# ML estimates for possibly hypothetical materials (not first-principles results)

ML-r2SCAN and r2SCAN+rVV10 gives monoclinic Mg2In2Te2S3 (P2_1/m) an electronic part of the relative permittivity (εel) of 6.60.
ML-DFT-r2SCAN predicts that tetragonal SrCuF4 (P4/mmm) has an ion-clamped dielectric constant (r²SCAN) of 2.45.
ML-DFT-HSE06 predicts that rhombohedral AuWF6 (R-3) has an electronic part of the relative permittivity (εel) of 3.30.
ML-DFT-HSE06 predicts that tetragonal CdCuF4 (I4/mcm) has an electronic part of the relative permittivity (εel) of 2.52.